Rough figures, taken from calculations and perturbed at random.

Estimated interface segregation energy with respect to a bulk-like site in GaAs for H in an interfacial interstitial site of the GaAs/Ge(001) heterostructure (at a coverage of 1.55 × 10¹⁴ atoms cm⁻²) (remark: another sort of site lies lower) (approximate DFT-HSE06): about -0.43 eV.
Property: n-type SBH; system: an In contact to CdTe(001) (remark: this method failed a lab check: a barrier's change between two contacts on one III–V crystal; this method failed a lab check: a barrier's change between two nitrides or other such compounds on Si or Ge); approximate r²SCAN with HSE06 band edges value: about -0.2 eV.
This section concerns vanadium migration by the vacancy mechanism in Au (Fm-3m, fcc, on Au's site, paired with a vacancy of Au), whose activation energy for diffusion in approximate DFT-r2SCAN is about 1.7 eV.
For the N–C complex (N_O–C_O) in monoclinic HfO2 (remark: a level of C_O–N_O may be missing), the metastable trap level Et − Ev (2-/-) at the approximate DFT-r2SCAN level of theory is 3.05 eV.
